Surrogate-model predictions

We ran ML-estimated r2SCAN+rVV10 on R-3m CuRhO2(01-12) on Fm-3m RbCl(100) and found that its work of separation W_sep is 0.61 J m⁻².